{"formula": "LaSi3", "sg": "Pm-3m", "case": "(221) surface", "xc": "ML-r²SCAN", "work function φ [eV]": 3.48}
{"formula": "ZrCoF6", "sg": "R-3", "case": "at 300 K", "xc": "ML-r2SCAN+U", "lattice thermal conductivity without isotope scattering [W/m·K]": 2.79}
{"formula": "amorphous Sb49Al9Te42", "xc": "ML-r²SCAN", "remark": "a learned potential made the glass", "static dielectric constant": 36.7}
{"formula": "CaZn3O4", "sg": "P-43m", "case": "interstitial Zn, in the growth that favours it most", "xc": "ML-r2SCAN with HSE06 band edges", "remark": "further charges may be stable", "formation energy (E_F = E_g/2) [eV]": -0.31}
{"formula": "Ge1 V2 Zr1", "sg": "I4/mmm", "xc": "ML-r²SCAN", "estimated energy band gap [eV]": 0.00}
{"formula": "HfSc3Ti2Al3O15", "sg": "C2/c", "xc": "ML-r²SCAN", "r2SCAN-BTE orientationally averaged lattice thermal conductivity at 300 K in the isotopically pure limit [W/m·K]": 6.7}
{"formula": "Bi2 Se6 Sn3", "sg": "R3m", "xc": "ML-r2SCAN+rVV10", "plasma frequency ω_p [eV]": 0.87}
{"formula": "Al0.0625Ga0.9375As0.125Sb0.875/Al0.4375Ga0.5625As0.0625Sb0.9375 heterojunction on a (001) GaAs0.75P0.25 substrate", "xc": "ML-HSE06 + spin-orbit coupling", "remark": "this method failed a lab check", "hole barrier from Al0.0625Ga0.9375As0.125Sb0.875 into Al0.4375Ga0.5625As0.0625Sb0.9375 [eV]": 0.12}
{"formula": "Bi7VSb24Se48", "sg": "Cm", "case": "F on Se's site, in the growth that favours it most", "xc": "ML-r2SCAN+rVV10 with HSE06 band edges", "remark": "further charges may be stable", "formation energy (E_F = E_g/2) [eV]": 0.56}
{"formula": "tetragonal Ba3In2O6(001)/tetragonal Pb2ZrTiO6(110) [perovskite (100)]", "xc": "ML-r2SCAN+rVV10 with HSE06 band edges", "hole barrier from Ba3In2O6 into Pb2ZrTiO6 [eV]": -0.37}
{"formula": "Cr1 O6 Sr1 Ti1", "sg": "P-1", "xc": "ML-r²SCAN", "electron effective mass m* [mₑ]": 10.4}
{"formula": "orthorhombic TlI(001)/rhombohedral Ca3V2O8(0001)", "xc": "ML-r2SCAN+rVV10 with HSE06 band edges", "hole barrier from TlI into Ca3V2O8 [eV]": 1.80}
{"formula": "Ag3 Y1", "sg": "Pm-3m", "case": "(Y_Ag + Ag_Y) defect complex, charge: 0", "xc": "ML-r²SCAN", "total energy change on exchanging the positions of two nearby atoms [eV]": 1.51}
{"formula": "interface between Ga(010) and tetragonal zirconia-structured HfO2(101)", "xc": "ML-r2SCAN+rVV10 with HSE06 band edges", "Schottky barrier height for electrons [eV]": 2.23}
{"formula": "In0.375Ga0.625As0.8125Sb0.1875/InP0.6875As0.3125 heterojunction on a (001) GaSb substrate", "xc": "ML-HSE06 + spin-orbit coupling", "remark": "this method failed a lab check", "electron barrier from In0.375Ga0.625As0.8125Sb0.1875 into InAs0.3125P0.6875 [eV]": 0.20}
{"formula": "Sc2ZrTaN5", "sg": "C2/m", "xc": "ML-HSE06", "optical dielectric constant": 8.6}
{"formula": "Ca2 O5 Sr3", "sg": "P321", "xc": "ML-r²SCAN", "static dielectric constant κ": 15.7}
{"formula": "S6 Sc2 Sr1 Ti1", "sg": "P212121", "xc": "ML-r²SCAN", "electron effective mass m* [mₑ]": 2.44}
{"formula": "Hf1 O4 Ti1", "sg": "P2/c", "xc": "ML-r²SCAN", "high-frequency dielectric constant ε_∞ (r2SCAN)": 5.50}
{"formula": "Sc3Mo gate on a-ZrO2", "xc": "ML-r²SCAN", "remark": "a learned potential made the glass; this method failed a lab check", "effective metal work function [eV]": 3.58}
{"formula": "Ni3 O33 Pd1 V13", "sg": "P4/mmm", "xc": "ML-PBEsol", "E_f [eV per atom]": -2.11}
{"formula": "CdGa26P26S", "sg": "R3m", "case": "S and P on each other's sites, charge: 0", "xc": "ML-r²SCAN", "total energy change on exchanging the positions of two nearby atoms [eV]": 0.02}
{"formula": "film of hexagonal CdS(10-10) on cubic KHgF3(100)", "xc": "ML-r2SCAN+rVV10", "remark": "this method failed a lab check", "W_sep [J/m^2]": 1.11}
{"formula": "Al1 Cu2 In1 S4", "sg": "I-4", "case": "Ni substitutional on Al, at the chemical potential limit most favorable to the defect", "xc": "ML-r2SCAN with HSE06 band edges", "remark": "further charges may be stable", "formation energy (E_F = E_g/2) [eV]": 0.17}